Formula	Space group	Method	Result
YAlF₆	Fm-3m	ML-r²SCAN shifted to the HSE06 gap	E_onset (direct absorption, α = 10/μm) 10.3 eV
La₃Cu₆Ga₅	Immm	ML-r2SCAN meta-GGA	imaginary dielectric function ε2 (interband only) at 1 eV 37